Machine-learning estimates, not calculations

Calculations on a nearest-neighbor pair of Ti on the Ga site and substitutional Ge on the Ga sublattice in wurtzite GaN with ML-predicted HSE06 yield a binding energy for all-neutral constituents of 0.04 eV. With ML-estimated HSE06, we obtain for In on Al's site next to interstitial H in rhombohedral perovskite LaAlO3 a complex binding energy, In_Al(0) + H_i(-1) → In_Al–H_i(-1) of 0.27 eV. Calculations on the P_O-Zr_Hf pair in polar orthorhombic HfO2 with estimated HSE06 yield a binding energy (positive if they attract) (P_O(+1) + Zr_Hf(0) → P_O–Zr_Hf(+1)) of 0.07 eV. With ML-predicted HSE06, we obtain for the first-neighbour pair formed by an interstitial Co atom and substitutional Ti on the Si site in 4H-SiC a stabilization energy of the pair in Ti_Si(0) + Co_i(0) → Ti_Si–Co_i(0) of 0.83 eV. Calculations on C on the O site paired with an extra, interstitial Li atom in ceria (CeO2) with ML-HSE06 yield a stabilization energy of the pair in C_O(+2) + Li_i(+1) → C_O–Li_i(+3) of 0.07 eV. With ML-predicted HSE06, we obtain for tellurium at an arsenic site paired with a zirconium atom occupying an indium site in CuAu-I ordered InGaAs2 [P-4m2] (an ordered alloy) an equilibrium binding energy at the conduction band's bottom of -0.35 eV. With ML-predicted HSE06, we obtain for a complex of carbon at a nitrogen site and magnesium in place of one silicon atom in β-Si3N4 a charge-conserving binding energy for C_N(+1) + Mg_Si(0) → C_N–Mg_Si(+1) of 1.97 eV. With ML-estimated HSE06, we obtain for Na at a site normally held by Ge immediately neighbouring N at an interstitial site in SiGe, ordered as zinc blende (the real alloy is random) an energy gain upon Na_Ge(-1) + N_i(0) → Na_Ge–N_i(-1) of 1.37 eV. With ML-estimated HSE06, we obtain for the Ca_Hf-N_O complex in HfZrO4 [Pc] (an ordered alloy) a charge-conserving binding energy for Ca_Hf(-2) + N_O(+3) → Ca_Hf–N_O(+1) of 1.57 eV. With surrogate HSE06, we obtain for I on Te's site next to interstitial N in sphalerite-type CdTe a binding energy (attraction positive) for I_Te(+1) + N_i(-1) → I_Te–N_i(0) of 0.66 eV. Calculations on interstitial N paired with a Zn_i interstitial in wurtzite ZnO with surrogate HSE06 yield a binding energy at E_F = the conduction band's bottom of 2.08 eV. With ML-HSE06, we obtain for N at an interstitial site and C occupying one O site side by side in bixbyite In2O3 a binding energy (attraction positive) for C_O(+2) + N_i(-1) → C_O–N_i(+1) of 2.83 eV.